Estimates from a network trained on simulations for known or invented materials (not calculations)

[ML-r2SCAN+rVV10] Lu7HfMg8O14F13 (space group Cm): largest phonon DOS gap = 13 1/cm
[ML-r2SCAN] monoclinic Zn2P2Se7 (space group C2): max. thickness-mode k² = 0.2 %
[ML-r2SCAN+rVV10 with HSE06 band edges] Pn-3m Cu2O(110) on P42/mnm GeO2(100): CBM of Cu2O relative to GeO2 = 1.2 eV
[ML-r2SCAN] LaCa2Ga6 (space group Immm): transverse sound velocity = 2.8 km/s
[ML-r2SCAN] Pd2GeIn3 (space group P31m): modulus of elasticity = 74 GPa
[ML-r2SCAN] orthorhombic Na2Pd3P3 (space group Immm): rms electron group velocity at E_F = 5.5 ×10⁵ m/s
[ML-r2SCAN] monoclinic Ga(OH)O (space group Pc): bandgap (r2SCAN, SOC not included) = 4.1 eV
[ML-r2SCAN+rVV10] CeReAg4Cl14 (space group R-3): Fermi-level density of states = 0.44 per eV per atom